# Properties predicted by machine learning for materials that may not exist

Formula  Symmetry  System  Functional  Remark  Result
AgBiZrS4  Imma  at 300 K  ML-DFT-r2SCAN  -  lattice thermal conductivity κl in the absence of isotopic disorder 1.47 W/m-K
KNbO3/K0.5Ag0.5NbO3 on AgTaO3(001)  -  -  an ML model of a dielectric-dependent hybrid with spin–orbit coupling  this method failed a lab check  barrier height for electrons going from KNbO3 to K0.5Ag0.5NbO3 0.09 eV
vanadium dioxide  I4/mmm, #139  (101) face  ML-DFT-r2SCAN  -  work function 5.60 eV
RbBeBr3  C2/m, #12  -  ML-r2SCAN+rVV10  -  effective mass of holes 3.13 m₀
SrGaTaO5  C2/c, #15  lanthanum substitutional on strontium (La_Sr), in the growth that favours it most  ML-r2SCAN with HSE06 band edges  further charges may be stable  defect formation energy E^f for a mid-gap Fermi level -0.87 eV
yttrium in silver at 600 K  -  -  ML-DFT-r2SCAN  -  free energy of grain boundary segregation -0.40 eV
47.1B2O3-52.9MgO glass (mol%)  -  -  ML-r2SCAN with HSE06's shift  a learned potential made the glass; this method failed a lab check  estimated Tauc gap energy ET 6.79 eV
Bi2Te2Se  R-3m, #166  chromium substitutional on tellurium (Cr_Te)  ML-r2SCAN+rVV10 with HSE06 band edges  further charges may be stable  acceptor ionization energy (0/−) 0.33 eV
K2MgMo3O8  R3m  neutral O vacancy, O-rich  ML-DFT-r2SCAN  -  defect formation energy 4.77 eV
Er5Ga3/SiGe(110) metal-semiconductor junction  -  -  ML-DFT-r2SCAN  -  specific interface energy γi -0.65 J/m²
AgAl on amorphous HfO2  -  -  ML-DFT-r2SCAN  a learned potential made the glass; this method failed a lab check  effective work function 3.52 eV
interface of NaSbO3 with CaZrO3, pseudomorphic on KTaO3(001)  -  -  an ML model of a dielectric-dependent hybrid with spin–orbit coupling  this method failed a lab check  barrier height for electrons going from NaSbO3 to CaZrO3 3.54 eV
As2Te2S  R-3m, #166  carbon at an interstitial site (C_i)  an ML model of the study of a defect (r2SCAN+rVV10, against HSE06's band edges)  further charges may be stable  ΔHf of the defect at EF = E_VBM + Eg/2 in its most favorable growth limit 3.42 eV
MgBe3Ni20As16  P-62m, #189  -  ML-r2SCAN+rVV10  -  estimated bandgap 0.00 eV
CoSn2/GaN(0001) metal-semiconductor junction  -  -  ML-DFT-r2SCAN  -  specific interface energy γi 1.26 J/m²
interface of MgSSe (Se fraction 0.5625) with MgS0.5Se0.375Te0.125, pseudomorphic on Ge(110)  -  -  ML-HSE06 with spin–orbit coupling  this method failed a lab check  barrier height for electrons going from MgS0.4375Se0.5625 to MgS0.5Se0.375Te0.125 -0.01 eV
89Al2O3-11La2O3 glass (mol%)  -  -  ML-r2SCAN+rVV10  a learned potential made the glass  density 3.64 g/cm³
Zn2IrON2  P63mc, #186  neutral nitrogen-site vacancy (V_N), N-rich  ML-DFT-r2SCAN  -  defect formation energy 0.53 eV
Cs3Au4  Immm, #71  (010) face  ML-DFT-r2SCAN  -  γ_surf 0.16 J/m²
43.4Al2O3-45SiO2-11.6Ta2O5 glass (mol%)  -  -  ML-DFT-r2SCAN  a learned potential made the glass  ΔE_form -3.02 eV atom⁻¹
ScTiSn4  Amm2, #38  -  ML-DFT-r2SCAN  -  plasma energy 3.34 eV
interface of InGaSb (In fraction 0.625) with Ge, pseudomorphic on GaAs(001)  -  -  ML-HSE06 with spin–orbit coupling  this method failed a lab check  barrier height for holes going from In0.625Ga0.375Sb to Ge 0.73 eV
Na4CaGe2Si10B2O30  P-1, #2  -  ML-r2SCAN+rVV10  -  E_form -2.81 eV atom⁻¹
LaTa3O9  P63, #173  -  ML-r2SCANh  without LO-TO splitting  highest Γ-point phonon frequency 946 cm^-1